Calculated results with some random noise added

diamond cubic Si, substitutional Se on the Si site and Au at a site normally held by Si on neighbouring sites | approximate HSE06 | binding energy (positive if they attract) (Au_Si(-1) + Se_Si(+1) → Au_Si–Se_Si(0)): 1.33 eV
monoclinic ZrO2, Ta_Zr-V_O pair | approximate HSE06 | binding energy in the neutral charge state: 0.78 eV
monoclinic HfO2, Sc_Hf substitutional defect and the Cu_i defect on neighbouring sites | approximate HSE06 | equilibrium binding energy at mid-gap: 0.32 eV
wurtzite GaN, O on N's site next to P on N's site | approximate HSE06 | Fermi-level-dependent binding energy at mid-gap: -0.34 eV
monoclinic Ga2O3, nearest-neighbor pair of a Hf atom occupying a Ga site and a Hf_Ga substitution | approximate HSE06 | binding energy (positive if they attract) (Hf_Ga(+1) + Hf_Ga(+1) → Hf_Ga–Hf_Ga(+2)): -0.4 eV
α-quartz SiO2, Hf_Si substitutional defect in the first coordination shell of a single O vacancy | approximate HSE06 | binding energy for Hf_Si(0) + v_O(-1) → Hf_Si–v_O(-1): 1.03 eV
wurtzite AlN, complex of silicon at an aluminum site and a zirconium atom occupying an aluminum site | approximate HSE06 | reaction energy gain for Si_Al(+1) + Zr_Al(0) → Si_Al–Zr_Al(+1): 0.47 eV